Estimated by a model fitted to DFT

## rutile TiO2, Cl on the O sublattice as a nearest neighbour of the Cl_O substitutional defect
ML-predicted HSE06 results
binding energy (positive if they attract) (Cl_O(+1) + Cl_O(+1) → Cl_O–Cl_O(+2)): 0.03 eV

## monoclinic HfO2 (P21/c), 1NN complex of the Be interstitial with N at an interstitial site
ML-HSE06 results
binding energy (positive if they attract) (Be_i(+2) + N_i(-1) → Be_i–N_i(+1)): 1.43 eV

## wurtzite ZnO, interstitial Cr with substitutional Ga on the O site as its nearest neighbour
surrogate HSE06 results
binding energy of the pair in charge state +2: 1.21 eV

## zinc-blende SiGe (F-43m), nearest-neighbor pair of Sn at a Ge site and Sc in place of one Ge atom, an ordered alloy
ML-HSE06 results
binding energy with the Fermi level at the conduction band's bottom: 0.01 eV